| Compound | Space group | Case | Functional | Remark | Result |
|---|---|---|---|---|---|
| AgPdCa4 | #124 | - | ML-r²SCAN | - | estimated band gap 0.0 eV |
| AuIrBa2 | #11 | - | ML-HSE06 | - | estimated band gap 0.0 eV |
| Pd8La | #139 | - | ML-r²SCAN | - | Drude plasma frequency 4.2 eV |
| amorphous As25Si27Te32Se16 | - | - | an ML model of a learned potential | - | density 4.1 g/cc |
| hexagonal Nb4AlC3(0001) on cubic PbTe(100) | - | - | ML-r2SCAN+rVV10 | this method failed a lab check | ideal work of separation 2.4 J/m2 |
| a-Si31.2B3.4Zr3O40.6N21.9 | - | - | ML-r²SCAN | a learned potential made the glass | static dielectric constant ε0 6.1 |
| Si0.09375Ge0.90625/Si0.21875Ge0.78125 on GaAs(001) | - | - | ML-HSE06 + spin-orbit coupling | this method failed a lab check | ΔEv (first layer relative to the second layer) 0.1 eV |
| MnSiAl | #194 | (10-13) facet | ML-r²SCAN | - | vacuum work function 4.3 eV |
| Sc6Ca2H4S13 | #46 | (010) facet | ML-r²SCAN | - | surface energy per unit area 0.4 J/m2 |
| stack of two TaCoTe3 monolayers | - | - | ML-r2SCAN+rVV10 | this method failed a lab check | W_sep 0.34 J/m2 |
| Ni3(PO4)2 (nickel phosphate) | #14 | at a temperature of 300 K | ML-r2SCAN+U | - | phonon thermal conductivity of the isotopically pure crystal 9 W/m·K |
| NbRb2F6 | #164 | (10-10) facet, from the bulk band edges | ML-HSE06 | - | ionisation energy 3.5 eV |
| NbBi3O7 | #20 | - | ML-r²SCAN | - | electronic part of the relative permittivity (εel) 6.4 |
| Sn5GaY6 | #12 | - | ML-r2SCAN+rVV10 | - | B0 65 GPa |
| cubic LiBr(100) on orthorhombic InPO4(010) | - | - | ML-r2SCAN+rVV10 | this method failed a lab check | ideal work of separation 0.5 J/m2 |
| MnSn3 | #62 | single Sn ↔ Mn site swap, charge: 0 | ML-r²SCAN | - | ΔE for site exchange of a nearby atom pair 1.2 eV |